According to ML-r2SCAN+rVV10, La6Co2Cu (space group P-31m) has an absorptive part of the interband relative permittivity at 1 eV of 41.
According to ML-r2SCAN, Hf18Zr4Sc6Al3Sn (space group Cmmm) has a reflectance at 650 nm of 59 %.